Approximate values from a learned model (not first-principles results).

AgBiO₇P₂ in P2₁/c, #14; ML-r²SCAN+U, with HSE06's ε∞; ε_s 15.1
a-Te₀.₅₄Ge₀.₂₅S₀.₂₁; ML-r²SCAN+D3 (remark: a learned potential made the glass); formation energy E_f -0.04 eV per atom
amorphous Ta2O5 on SiGe; ML-r²SCAN with hybrid band edges (remark: a learned potential made the glass; this method failed a lab check); conduction band offset (CBO, Ta₂O₅ relative to SiGe) 0.94 eV
β-AlGa₀.₅In₀.₅O₃/β-AlGa₀.₇₅In₀.₂₅O₃ heterojunction, strained to β-Ga₂O₃ (001); an ML model of a dielectric-dependent hybrid + SOC (remark: this method failed a lab check); conduction-band edge of β-AlIn₀.₂₅Ga₀.₇₅O₃ above that of β-AlIn₀.₅Ga₀.₅O₃ 0.41 eV
a-Si₀.₄₃B₀.₂₅Sr₀.₂₁Ti₀.₁₁Ox; ML-r²SCAN+rVV10 (remark: a learned potential made the glass); Young modulus 56 GPa
C₁₄H₁₈Cl₂N₆O₆ in P1̄, #2; ML-r²SCAN+rVV10; hole effective mass m_p* 9.3 mₑ
(011)-oriented NiTiVW surface in Imma, #74; ML-r²SCAN; work function φ 3.82 eV
B₃Ni in Pm3̄n, #223; ML-r²SCAN; intrinsic resistivity at 300 K 32.8 μΩ cm
PuWO4 in C2/m; ML-r²SCAN; rigidity modulus 83 GPa
a-Al₀.₅₇Ti₀.₃₆In₀.₀₇Ox; ML-r²SCAN with HSE06's shift (remark: a learned potential made the glass; this method failed a lab check); predicted Tauc gap energy E_T 4.27 eV
Cd₈STe₇ in F4̄3m, #216, pair of S_Te and Te_S antisite defects, charge: 0; ML-r²SCAN; close anti-site pair energy -0.10 eV
Al3O3N in R-3m, Cr on Al's site; ML-HSE06 (remark: further charges may be stable); (0/−) charge transition level above the VBM 4.95 eV